compound & symmetry & case & theory & remark & result \\
\hline
amorphous Si61Mg33W6 oxynitride with 18% N & - & - & ML-r2SCAN+rVV10 & a learned potential made the glass & ΔE$_f$ -2.57 eV/atom \\
trigonal AgAl$_3$TbClF$_{12}$ & P3 & - & ML-r2SCAN+rVV10 & - & bulk elastic modulus 75 GPa \\
tetragonal Au$_3$NiTi$_8$ & P4/mmm & - & ML-r2SCAN meta-GGA & - & plasma frequency ω$_p$ 3.42 eV \\
tetragonal Sr$_4$NaGeS$_4$ & I$\bar{4}$ & - & ML-r2SCAN meta-GGA & - & modulus of rigidity (G) 25.1 GPa \\
trigonal Rh$_2$Al$_4$O$_9$ & P$\bar{3}$c1 & - & ML-HSE06 hybrid DFT & - & electronic dielectric constant 4.36 \\
cubic MgBa$_2$O$_3$ & F$\bar{4}$3m & - & ML-r2SCAN meta-GGA & - & electron effective mass m* 0.63 m_0 \\
orthorhombic TaTiN$_3$ & Amm2 & - & ML-r2SCANh & - & electronic dielectric constant 9.4 \\
trigonal Zn$_2$Cu$_2$Ca$_3$As$_4$ & P$\bar{3}$m1 & - & ML-r2SCAN meta-GGA & without LO-TO splitting & top zone-centre optical mode 243 cm-1 \\
triclinic CuSr$_2$F$_8$ & P$\bar{1}$ & - & ML-r2SCAN meta-GGA & - & hole effective mass m$_h$* 9.1 m_0 \\
amorphous B47Ga42Ta11 oxide & - & - & ML-r2SCAN with HSE06's shift & a learned potential made the glass; this method failed a lab check & estimated Tauc gap 5.25 eV \\
rhombohedral WV$_2$Zr$_3$C$_4$ & R$\bar{3}$c & - & ML-r2SCAN+rVV10 & - & modulus of rigidity (G) 135 GPa \\
PbHfO$_3$/PbTiO$_3$ on BaSnO$_3$(001) & - & - & an ML model of a dielectric-dependent hybrid + SOC & this method failed a lab check & CBO (second layer − the first layer) -0.85 eV \\
Ti$_{0.48}$Zn$_{0.47}$Ga$_{0.05}$O$_{1.505}$ glass & - & - & ML-r2SCAN+rVV10 & a learned potential made the glass & mass density 4.70 g/cc \\
film of CoAl (110) on MoN (10$\bar{1}$0) & - & - & ML-r2SCAN+rVV10 & this method failed a lab check & ideal work of separation 2.87 J m⁻² \\
diamond (111)–FeB$_4$ interface & - & - & ML-r2SCAN with HSE06 band edges & this method failed a lab check & Schottky barrier height for electrons 4.55 eV \\
Bi5Ru4W5 & Amm2 & - & ML-DFT (PBEsol) & - & modulus of rigidity (G) 28.3 GPa \\
solid solution of hydrogen in copper at a temperature of 900 K & - & - & ML-r2SCAN meta-GGA & - & intergranular segregation free energy -0.19 eV \\
β-AlIn$_{0.5}$Ga$_{0.5}$O$_3$/β-Al$_{0.5}$In$_{0.25}$Ga$_{1.25}$O$_3$ on β-Ga$_2$O$_3$(010) & - & - & an ML model of a dielectric-dependent hybrid + SOC & this method failed a lab check & VBO (first layer − the second layer) -0.14 eV \\
C11H12I2O3S & P-1 & - & ML-r2SCAN+rVV10 & - & electron effective mass m* 5.1 m_0 \\
tetragonal U$_2$MgN$_2$ & I4/mmm & N$_{\mathrm{i}}$ migration, path: the easiest & ML-r2SCAN on a learned potential's paths & - & migration energy 0.87 eV \\
monoclinic Zr$_7$Sc$_3$C$_9$ & Cc & - & ML-r2SCAN meta-GGA & - & plasma frequency ω$_p$ 2.42 eV \\
trigonal CrLiRb$_2$Br$_6$ & P$\bar{3}$m1 & - & ML-HSE06 hybrid DFT & - & estimated band gap E$_g$ 3.07 eV \\
orthorhombic MgCa$_2$Cs$_3$H$_3$I$_6$ & Pna2$_1$ & - & ML-r2SCAN+rVV10 & - & heat of formation -1.35 eV/atom \\
cubic Mg$_{15}$BaC$_8$ & F$\bar{4}$3m & (110) face & ML-r2SCAN meta-GGA & - & γ$_{surf}$ 1.03 J m⁻² \\
In$_{0.125}$Ga$_{0.875}$N/AlN on AlN(0001) & - & - & ML-HSE06 + SOC & this method failed a lab check & VBO (first layer − the second layer) 1.06 eV \\
hexagonal diberyllium carbide & P6$_3$mc & at T = 300 K & ML-r2SCAN meta-GGA & - & lattice contribution to thermal conductivity in the isotopically pure limit 71 W/(m K) \\
tetragonal Ga$_3$Be$_2$YO$_8$ & P4/nmm & H$_{\mathrm{i}}$ defect & ML-HSE06 hybrid DFT & further charges may be stable & trap level E$_t$ − E$_v$ (+/0) 4.42 eV \\
a-Al$_{0.9}$Mg$_{0.1}$O$_{1.05}$N$_{0.26}$/ML MoS$_2$ gate stack & - & - & ML-r2SCAN with hybrid band edges & a learned potential made the glass; this method failed a lab check & CBO (insulator − the semiconductor) 2.20 eV \\
trigonal VZrSb$_2$ & P$\bar{3}$m1 & (10$\bar{1}$0) face & an ML model of the study of adsorption in HSE06 (starting from r2SCAN's structures) & - & HSE06 ΔE$_{ads}$(H) -0.69 eV \\
film of Al (001) on TiN (001) & - & - & ML-r2SCAN+rVV10 & this method failed a lab check & ideal work of separation 1.39 J m⁻² \\
monoclinic AlAu$_2$Mg$_2$ & P2$_1$/m & - & ML-r2SCAN meta-GGA & - & estimated band gap E$_g$ 0.00 eV \\
monolayer BiOI on CuZn(110) & - & - & ML-r2SCAN+rVV10 & - & unrelaxed work of separation W$_{sep}$ 0.34 J m⁻² \\